# Approximate values from a learned model

R-3m CdCl2(0001) on P42/mnm MgH2(110) | ML-r2SCAN+rVV10 with HSE06 band edges | conduction band discontinuity ΔE_c (positive if higher in the film) -1.84 eV
Ba1 Gd2 Mn1 O5 (Pmn2_1, no. 31), T/K = 300 | ML-r2SCAN meta-GGA | κ_lat (grain size 100 nm) 1.90 W/(m·K)
La5PdAu2 (Pbam) | ML-r2SCAN meta-GGA | ε_2^inter(5 eV) 6.64
ordered SnTe0.5S2.5 (Pm, no. 6) | ML-r2SCAN+rVV10 | predicted minimum vertical gap between the valence and conduction bands 0.71 eV
Cr3 Ga1 Mn2 Se8 (R-3m, no. 166) | ML-r2SCAN and HSE06 | highest infrared-active longitudinal optical mode frequency 292 cm^-1
Fe7 Ga8 Hf1 Mo2 V5 (R3m, no. 160) | ML-r2SCAN meta-GGA | C_abs/V of a small sphere in water (400–700 nm) 10.5 μm²/μm³
Sb1 Sc8 Zr2 (C2/m, no. 12) | ML-r2SCAN meta-GGA | Drude plasma energy (maximum over directions) 1.78 eV
Ta15Ni9GeC13 (Cmmm) | ML-r2SCAN meta-GGA | unscreened free-carrier plasma energy ħω_p 2.77 eV